Estimates only: a machine-learned model predicted what each named method would give, and no value below is a calculation or measurement. Some random noise has been added.

The value we adopt for the ML-predicted HSE06 defect-defect binding energy of an extra Fe atom between lattice sites and Ag occupying one Ge site in adjacent positions in the SiGe, ordered as zinc blende (the real alloy is random) lattice (remark: all defects neutral) is 1.4 eV.
In the ML-predicted HSE06 description of a complex of W at a site normally held by Si and an extra Fe atom between lattice sites at nearest-neighbour separation in SiGe, ordered as zinc blende (the real alloy is random) (remark: all defects neutral), the defect-pair binding energy is about 2.2 eV.
As for the Pd(111)/corundum-type In2O3(11-20) junction incorporating 3.3 C atoms per square nanometre (remark: not checked against measurements), the relaxed film-substrate work of separation with ML-predicted r2SCAN comes out at 1.3 J/m².
As for an added Zn atom on top of the layer and one C atom in place of a host Se atom on neighbouring sites in monolayer MoSe2, the pair binding energy (energy of the isolated neutral defects minus that of the neutral pair) with ML-predicted HSE06 comes out at 2.1 eV.
